Machine-learning estimates, not calculations

Formula  Functional  Remark  Work of separation W_sep [J/m2]
3C-Ag (111) deposited on tetragonal Ba3SiO5 (110)  ML-predicted r2SCAN+rVV10  this method failed a lab check: work of separation  0.8
tetragonal Ca3BN3 (110) deposited on rhombohedral AlF3 (0001)  ML-predicted r2SCAN+rVV10  -  1.3
rhombohedral MgCN2 (01-12) deposited on rhombohedral RbTmS2 (10-11)  ML-predicted r2SCAN+rVV10  -  0.3
B2 TmTl (100) deposited on face-centered cubic Al (111)  ML-predicted r2SCAN+rVV10  -  2.3
Pb (111)–ThO2 (110) interface  ML-predicted r2SCAN+rVV10  this method failed a lab check: a work of adhesion's change between two substrates  0.6
hexagonal Zr3Al3C5 (0001) deposited on trigonal MgAl2C2 (0001)  ML-predicted r2SCAN+rVV10  this method failed a lab check: work of separation  3.2
cubic Ar (111) deposited on cubic LaN (100)  ML-predicted r2SCAN+rVV10  -  0.1
monoclinic CuAl (001) deposited on rhombohedral Bi2Se3 (0001)  ML-predicted r2SCAN+rVV10  this method failed a lab check: work of separation  0.9
P4/mmm MnIr(101) on Fm-3m Cu(110)  ML-predicted r2SCAN+rVV10  -  3.3
hexagonal close-packed Os (0001) deposited on tetragonal TaO2 (100)  ML-predicted r2SCAN+rVV10  -  2.4
cubic TmMg (110) deposited on body-centered cubic Nb (100)  ML-predicted r2SCAN+rVV10  -  2.9
1:2 ordered perovskite Ba3MgNb2O9 (0001) deposited on hexagonal perovskite Ba5Ta4O15 (0001)  ML-predicted r2SCAN+rVV10  -  1.8
rutile-type RuO2 (110) deposited on ε-Ni3N (11-21)  ML-predicted r2SCAN+rVV10  -  2.5
Pnma YCuS2(001) on P-3m1 La2O2S(0001)  ML-predicted r2SCAN+rVV10  -  0.6
Cu3Au-type NbIr3 (100) deposited on cubic antiperovskite Na3OCl (100)  ML-predicted r2SCAN+rVV10  this method failed a lab check: work of separation  2.3
Mo(110) on PtSi(011) (MnP structure)  ML-predicted r2SCAN+rVV10  this method has passed no lab check, and failed one on pairs that react  3.8
body-centered cubic Mo (110) deposited on orthorhombic Rb2P3 (001)  ML-predicted r2SCAN+rVV10  this method failed a lab check: work of separation  0.5
cubic TaC (100) deposited on ε-Cu15Si4 (100)  ML-predicted r2SCAN+rVV10  -  2.4
δ-TaNi3 (001) deposited on MgCu2-type ScNi2 (110)  ML-predicted r2SCAN+rVV10  -  4.4
P63/mmc C(0001) on Fm-3m HoTe(100)  ML-predicted r2SCAN+rVV10  -  0.3
P4/nmm ZrSiS(001) on Fm-3m RbF(100)  ML-predicted r2SCAN+rVV10  this method failed a lab check: work of separation  0.3
monoclinic NbSb2 (20-1) deposited on hexagonal TaB2 (10-11)  ML-predicted r2SCAN+rVV10  -  1.6
hexagonal ScB2 (0001) deposited on tetragonal SnO2 (101)  ML-predicted r2SCAN+rVV10  this method failed a lab check: work of separation  5.8
Pm-3m ScRh3(100) on Fm-3m VH2(111)  ML-predicted r2SCAN+rVV10  -  3.7